Estimates, from a fitted model

# ML-estimated atomic volume [Å³]; ML-estimated melting point [kelvin]; ML-estimated Debye characteristic temperature [kelvin]; ML-estimated Young's modulus [GPa]; ML-estimated ΔH_f [eV/atom]
Pb$_{0.65}$Sr$_{0.35}$Se, 29.5 1340 194 64 -1.12
LiTlF4, 12.02 805 272 61 -2.34
Mg$_{3}$PrBi$_{2}$, 27.9 1291 222 65 -0.59
AlTaH3C5NI8, 27.0 613 133 16.0 -0.23
NaEu2Si4O10F, 13.63 1556 439 106 -3.27
Ba$_{8}$CaV$_{2}$NiF$_{29}$, 15.15 1146 287 61 -3.76
SbH7CO4N, 9.57 473 287 24.4 -0.82
SrNd$_{2}$ZnO$_{5}$, 14.07 1993 401 161 -3.17
Rb$_{4}$CdNi$_{3}$F$_{12}$, 14.66 1284 366 85 -2.61
Tl$_{0.9}$Na$_{5.1}$MnS$_{4}$, 23.3 1076 247 37.5 -1.13
ZrC0.92O0.08, 12.98 3541 693 403 -1.20
Cs2Ti(HO)6, 12.91 678 264 33.4 -1.71
NdLaBiO$_{3}$, 19.22 1837 266 93 -2.95
K2RuI6, 38.1 671 105 14.3 -0.80
ErPd2Sn2, 20.7 1521 214 79 -0.81
TiH8N2Cl6 (P-3m1), 14.55 413 250 18.7 -0.94
Tm$_{3}$Sb$_{7}$, 26.6 1419 213 80 -0.71
BaAgSbSe$_{4}$ (Pnma, no. 62), 28.7 970 166 34.8 -0.81
Na$_{3}$B$_{6}$ClS$_{10}$, 20.2 815 295 33.0 -0.83
Mg$_{2}$NaSrF$_{7}$, 12.51 1264 457 90 -3.81
TeP$_{2}$, 24.8 821 237 48.1 -0.05
Cd$_{7}$H$_{5}$BrClSO$_{2}$, 17.46 710 188 34.4 -0.62
K$_{4}$CoNiO$_{4}$, 19.49 1110 267 38.6 -1.42
NaH$_{2}$SPO$_{3}$, 12.96 629 337 34.4 -1.65